Calculated results with some random noise added

{"formula": "4H-SiC", "sg": "P63mc", "case": "O_C-Ti_Si pair", "xc": "approximate HSE06", "reaction energy gain for O_C(+2) + Ti_Si(0) → O_C–Ti_Si(+2) [eV]": 0.99}
{"formula": "HfZrO4", "sg": "Pc", "case": "C on O's site next to Y on Zr's site, an ordered alloy", "xc": "approximate HSE06", "fixed-charge binding energy for C_O(+3) + Y_Zr(-1) → C_O–Y_Zr(+2) [eV]": 0.61}
{"formula": "wurtzite AlN", "sg": "P63mc", "case": "S_N-Zr_Al pair", "xc": "approximate HSE06", "binding energy for S_N(+1) + Zr_Al(0) → S_N–Zr_Al(+1) [eV]": 0.51}
{"formula": "α-Al2O3", "case": "complex of Ge replacing an Al atom and Hf at an Al site", "xc": "approximate HSE06", "energy lowering upon pairing, Ge_Al(-1) + Hf_Al(+1) → Ge_Al–Hf_Al(0) [eV]": 1.26}
{"formula": "monoclinic HfO2", "case": "vacancy on the Hf site paired with an extra, interstitial H atom", "xc": "approximate HSE06", "remark": "the host may rearrange around v_Hf–H_i(-5); v_Hf–H_i(-5) may not be converged; v_Hf(-4) may not be converged", "binding energy at E_F = the conduction band's bottom [eV]": 0.23}
{"formula": "quartz-type GeO2", "case": "Hf_Ge substitutional defect as a nearest neighbour of substitutional Si on the Ge site", "xc": "approximate HSE06", "fixed-charge binding energy for Hf_Ge(+1) + Si_Ge(0) → Hf_Ge–Si_Ge(+1) [eV]": 0.09}
{"formula": "zinc-blende ZnS", "sg": "F-43m", "case": "1NN complex of Na at a site normally held by Zn with a vacancy on the Zn sublattice", "xc": "approximate HSE06", "remark": "the host may rearrange around Na_Zn–v_Zn(0); Na_Zn–v_Zn can rearrange into a lower defect", "neutral complex dissociation energy [eV]": 1.55}
{"formula": "wurtzite GaN", "case": "oxygen on the nitrogen site beside oxygen on the nitrogen site", "xc": "approximate HSE06", "binding energy (positive if they attract) (Fermi level at the valence band's top) [eV]": -0.5}
{"formula": "silicon", "case": "first-neighbour pair formed by Au substituting for Si and one Li atom in an interstitial position", "xc": "approximate HSE06", "fixed-charge binding energy (q = -1) [eV]": 1.78}
{"formula": "bixbyite Sc2O3", "case": "nearest-neighbor pair of interstitial H and F replacing an O atom", "xc": "approximate HSE06", "association energy for F_O(0) + H_i(-1) → F_O–H_i(-1) [eV]": 0.37}
{"formula": "c-In2O3", "case": "nearest-neighbor pair of tungsten replacing an indium atom and substitutional aluminum on the indium sublattice", "xc": "approximate HSE06", "binding energy, neutral complex from neutral partners [eV]": 0.68}
{"formula": "fluorite CaF2", "case": "1NN complex of the V_F defect with the Na-on-Ca substitution", "xc": "approximate HSE06", "pair binding energy at total charge +1 [eV]": 0.5}